* CaLaCuO3Cl in P4/nmm: ML-r2SCAN and HSE06 optical permittivity ε$_{opt}$ 4.25
* Gd$_7$DyY$_7$AlO$_{24}$ in P2: ML-r²SCAN optical dielectric constant calculated with r2SCAN 3.88
* Na$_{16}$Cu$_7$H$_{48}$Ir$_8$Pd in P-1: ML-r²SCAN optical permittivity ε$_{opt}$ 5.02
* Ac$_2$Si$_2$S$_7$ in Pc: ML-HSE optical permittivity ε$_{opt}$ 5.07
* MgFeV$_2$O$_8$ in P-1: ML-HSE optical permittivity ε$_{opt}$ 5.07
* Ca$_3$MnO$_4$ in R-3m: ML-r2SCAN+U and HSE06 optical permittivity ε$_{opt}$ 3.62
* SnSbSeSF in C2/m: ML-HSE06+D3 optical permittivity ε$_{opt}$ 9.8
* Ba$_3$RaCa$_4$Se$_8$ in P-6m2: ML-HSE optical permittivity ε$_{opt}$ 4.90
* Rb2P2O3·H2O in C2/m: ML-HSE optical permittivity ε$_{opt}$ 2.44
* K2BO2(OH) in Pnma: ML-HSE optical permittivity ε$_{opt}$ 2.28
* TiS2 in R3m: ML-r²SCAN optical dielectric constant calculated with r2SCAN 14.2
* CsTiPS5 in P-1: ML-r2SCAN and r2SCAN+rVV10 optical permittivity ε$_{opt}$ 5.09
* SbAsO$_4$ in Pbcn: ML-r²SCAN optical dielectric constant calculated with r2SCAN 4.10
* Gd$_{16}$Bi$_{15}$SbO$_{48}$ in R3: ML-r²SCAN optical dielectric constant calculated with r2SCAN 4.97
* Rb8HIBr21 in Pnma: ML-HSE optical permittivity ε$_{opt}$ 3.43
* NiSb$_2$O$_4$ in Pccn: ML-r²SCAN optical permittivity ε$_{opt}$ 5.05